# Learned estimates of DFT results for known or invented materials (not calculations)

compound  symmetry  functional  remark  predicted band gap [eV]
CaThCl6  #51  ML-r²SCAN+rVV10  -  3.78
PdBi6Fr  #139  ML-r²SCAN  -  0.00
Cs2Tl2PbO6  #12  ML-r²SCAN  -  1.39
Au6InGe2  #12  ML-r²SCAN  -  0.00
RbTb(O2)2  #12  ML-r²SCAN+rVV10  4f levels left out  3.53
Hf16H32Cl2Ga2N2O2  #12  ML-r²SCAN+rVV10  -  0.00
Sc5IrPt2  #55  ML-r²SCAN  -  0.00
Sr3SSe2  #1  ML-r²SCAN+rVV10  -  2.73
TiAg2Rh  #139  ML-r²SCAN  -  0.00
trolleite (Al4(PO4)3(OH)3)  -  ML-r²SCAN+U  -  6.44
Rb2Na2PoO4  #1  ML-r²SCAN0  -  4.93
GaFe2P5CO20  Imm2  ML-r²SCAN+U+rVV10  -  1.60
MoNi2Bi  Amm2  ML-r²SCAN+rVV10  -  0.00
Cr2P6Cl4O19  C2  ML-r²SCAN+rVV10  -  0.53
ZrPt6In  #225  ML-r²SCAN  -  0.00
Sr3Pd2Zn3  #63  ML-r²SCAN  -  0.00
Co21Ge2C6  #225  ML-r²SCAN  -  0.00
CrMnPt14  P4/mmm  ML-r²SCAN  -  0.00
Ba8Sb3Au2  #65  ML-r²SCAN  -  0.00
Hf2TaGe6  #21  ML-r²SCAN  -  0.00
K3TlBr6  #14  ML-r²SCAN+rVV10  -  2.21
Mn7Be8Al2Co8Pd7  #69  ML-r²SCAN  -  0.00
Li3Ca15CuPd7C7S3  #4  ML-r²SCANh  -  0.37
CuMg3Ti7SiO16  #1  ML-r²SCAN+U  -  0.73
SrLu2Au4Si4  #121  ML-r²SCAN  -  0.00
Y6GeTe5C2  #129  ML-r²SCAN+rVV10  -  0.00
Cu3AlS  Pm-3m  ML-r²SCAN  -  0.00
Hf6NbN8  #65  ML-r²SCAN  -  0.00
Sc3Fe4In2  C2/m  ML-r²SCAN  -  0.00
Ca2Co2Rh2IrB4  Fmmm  ML-r²SCAN  -  0.00
Mg2InPuO6  Fm-3m  ML-r²SCAN  -  1.03
La4Bi3Se  #13  ML-r²SCAN+D4  -  0.00